Predictions of a model fitted to DFT for known or invented materials (not calculations)

an ML model of a learned potential gives amorphous silicon magnesium oxide (Mg/(Si+Mg) = 0.19) a mass per unit volume of 2.29 g cm⁻³. an ML model of a learned potential predicts that amorphous Al58La19Y12Si11 oxide has a mass per unit volume of 3.94 g cm⁻³. an ML model of a learned potential predicts that amorphous SrTaSiOx (Sr:Ta:Si = 59:26:15) has a mass per unit volume of 5.15 g cm⁻³. an ML model of a learned potential gives amorphous Sb89Y11 oxynitride with 14% N a mass per unit volume of 5.02 g cm⁻³.